Machine-learning estimates, not calculations

| compound | theory | remark | interfacial work of separation [J m⁻²] |
|---|---|---|---|
| Pnnm Zr2Se(010) on P-3m1 SrMg2N2(0001) | estimated r2SCAN+rVV10 | this method failed a lab check: work of separation | 1.78 |
| Cu(001)/GaN(112̄0) interface | estimated r2SCAN+rVV10 | this method failed its lab check | 1.87 |
| Ta(110) on a Pd₃P₂S₈(0001) substrate | estimated r2SCAN+rVV10 | this method failed a lab check: work of separation | 1.83 |
| FePt(101) on a Zr₅Te₆(101̄1) substrate | estimated r2SCAN+rVV10 | - | 1.43 |